Predictions of a model fitted to DFT for materials that may not exist (not first-principles results):

LiTaO3 [R3c], As on Ta's site | ML-DD-RSH-CAM (remark: further charges may be stable) | transition level above valence band (0/-1): 4.6 eV
barium indium oxide Ba8In8O19 [Cm], C replacing O (C_{O}) | ML-r²SCAN with HSE06 band edges (remark: further charges may be stable) | transition level above valence band (0/-1): 2.0 eV
AgHg2AlS4 [I-42m], Si on Al's site | ML-r²SCAN with HSE06 band edges (remark: further charges may be stable) | transition level above valence band (0/-1): 1.8 eV
Ag2InGaS4 [I-4], interstitial H | ML-HSE06 hybrid DFT (remark: further charges may be stable) | transition level above valence band (0/-1): 1.8 eV
Al1 Se3 Si1 [P-31m], As replacing Se (As_{Se}) | ML-r²SCAN+rVV10 with HSE06 band edges (remark: further charges may be stable) | transition level above valence band (0/-1): 1.0 eV
OsSi2S2 [P21/c], S on Si's site | ML-r²SCAN with HSE06 band edges (remark: further charges may be stable) | transition level above valence band (0/-1): 1.2 eV
strontium tin sulfide SrSnS3 [Pnma], Al replacing Sn (Al_{Sn}) | ML-r²SCAN with HSE06 band edges (remark: further charges may be stable) | transition level above valence band (0/-1): 0.4 eV
lanthanum bismuth oxide LaBiO3 [R-3], Bi monovacancy (V_{Bi}) | ML-r²SCAN with HSE06 band edges (remark: further charges may be stable) | transition level above valence band (0/-1): 1.0 eV
gallium aluminum nitride GaAlN2 [R3m], Ni replacing Ga (Ni_{Ga}) | ML-HSE06 hybrid DFT (remark: further charges may be stable) | transition level above valence band (0/-1): 2.0 eV
In2AsP [R3m], Si on P's site | ML-HSE06 hybrid DFT (remark: further charges may be stable) | transition level above valence band (0/-1): 0.0 eV
As2 Cu1 Ga3 Te2 [P-4m2], N replacing As (N_{As}) | ML-HSE06 hybrid DFT (remark: further charges may be stable) | transition level above valence band (0/-1): 0.8 eV
Cu2 S3 Si1 Te1 Zn1 [Cm], Cu monovacancy (V_{Cu}) | ML-r²SCAN with HSE06 band edges (remark: further charges may be stable) | transition level above valence band (0/-1): 0.1 eV
silver aluminum hafnium oxide AgAlHf2O6 [C2/c], Ti replacing Hf (Ti_{Hf}) | ML-r²SCAN with HSE06 band edges (remark: further charges may be stable) | transition level above valence band (0/-1): 3.4 eV
vanadium oxide V2O5 [Pmmn], Cr replacing vanadium (Cr_{V}) | ML-r²SCAN+rVV10 with HSE06 band edges (remark: further charges may be stable) | transition level above valence band (0/-1): 2.6 eV
SrSnSeO6 [P312], Ni on Sn's site | ML-HSE06 hybrid DFT (remark: further charges may be stable) | transition level above valence band (0/-1): 1.9 eV
C12H16B2Mg [P21/c], B antisite on the H site (B_{H}) | ML-DD-RSH-CAM (remark: further charges may be stable) | transition level above valence band (0/-1): 4.6 eV
calcium vanadium oxide Ca2V2O7 [C2/m], Li replacing Ca (Li_{Ca}) | ML-HSE06 hybrid DFT (remark: further charges may be stable) | transition level above valence band (0/-1): 1.0 eV
Ba1 Mo4 O16 P2 [I-42m], Gd replacing Ba (Gd_{Ba}) | ML-HSE06 hybrid DFT (remark: further charges may be stable; 4f levels left out) | transition level above valence band (0/-1): 2.9 eV
ZrNCl [R-3m], Gd on Zr's site | ML-DD-RSH-CAM (remark: further charges may be stable; 4f levels left out) | transition level above valence band (0/-1): 0.5 eV
Rb3OI [Pm-3m], interstitial O | ML-HSE06 hybrid DFT (remark: further charges may be stable) | transition level above valence band (0/-1): 1.6 eV
sodium lead sulfide Na4PbS4 [P-1], S interstitial (S_{i}) | ML-r²SCAN with HSE06 band edges (remark: further charges may be stable) | transition level above valence band (0/-1): 2.0 eV
thallium rhodium neptunium sulfide Tl2Rh2NpS6 [C2/m], Tl antisite on the Rh site (Tl_{Rh}) | ML-r²SCAN with HSE06 band edges (remark: further charges may be stable) | transition level above valence band (0/-1): 0.5 eV
barium aluminum phosphide Ba3AlP3 [Cmce], P interstitial (P_{i}) | ML-r²SCAN+rVV10 with HSE06 band edges (remark: further charges may be stable) | transition level above valence band (0/-1): 0.9 eV
ScSbTe3 [Pnma], Hf on Sc's site | ML-r²SCAN+rVV10 with HSE06 band edges (remark: further charges may be stable) | transition level above valence band (0/-1): 1.3 eV